A machine-learned model estimated all of the following values to approximate the stated functional; they are not calculations or measurements. Some random noise has been added.

We consider the W2B/Ge(110) interface with a single As atom replacing Ge (remark: an idealized interface), for which the surrogate r2SCAN segregation energy is about -1.04 eV.
Here the segregation energy for the Te-on-Si substitution at the AuCu (relaxed from COD 9004223)/Si(001) interface (remark: an idealized interface) is given by surrogate r2SCAN as -1.9 eV.
Turning to Al(111) deposited over B at 0.67 monolayer coverage on HfO2(001) (tetragonal zirconia structure) (remark: not checked against measurements), the surrogate r2SCAN work of separation after relaxation amounts to 1.0 J/m2.
Surrogate HSE06 puts the binding energy (separated minus paired, all defects neutral) for the centre in SiC (F-43m) resulting from the capture of interstitial Ag by a vacancy left by a missing C atom at 6.1 eV.
Within surrogate r2SCAN+rVV10, the interfacial work of separation (both surfaces relaxed, impurity retained by the one that binds it more strongly) for Ag(111) on X1 oxyorthosilicate-type La2SiO5(-101) with Cl impurities at 7.6e14 cm⁻² trapped beneath the film (remark: this method failed a lab check: a work of adhesion's change between two substrates) comes to 0.7 J/m2.
